Estimates for ideal, clean interfaces

Im-3m Mo(110) on P-3m1 Nd2O3(0001) was studied in ML-r²SCAN+rVV10 (remark: this method failed a lab check: work of separation), where its interface separation energy equals 1.68 J m-2.
a VB(010)/Ba3P14(010) stack was studied in ML-r²SCAN+rVV10 (remark: this method failed a lab check: work of separation), where its interface separation energy equals 2.12 J m-2.
Within ML-r²SCAN+rVV10, P63/mmc Ru2B3(10-10) on Pm-3m Ti3AlN(110) is found to have an interface separation energy of 5.6 J m-2.
Within ML-r²SCAN+rVV10, a Ru2B3(10-10)/SrO(100) stack (remark: this method failed a lab check: work of separation) is found to have an interface separation energy of 1.19 J m-2.